Estimates, from a fitted model

For each compound: ML-estimated Debye temperature [K]; ML-estimated bulk modulus [GPa]; ML-estimated average atomic volume [Å³ per atom]
H3N0.95Nb0.05: 367 10 8.1
TiIr4Ge12: 294 150 16.7
BaCo2Sb2: 247 56 23
RbBa2Lu2Tl2: 121 22 39
SrGa0.39Al0.61Ge: 283 50 25
CsBeCl3: 159 12 29
CaCu2: 265 64 18.4
Lu0.4Sc0.6MnSi: 408 110 16.6
Si3Cr2Dy2: 382 110 17.3
TlCoF3: 306 77 14.2
ZrCuRu: 329 170 15.7
Hf3Ru4Si6: 408 200 14.7
Cs3Mn6SeS9: 211 29 26
Au0.6Pt0.4Te2: 185 51 26
La2Rh5C4 (Fmmm): 344 170 14.5
VPN: 776 210 10.8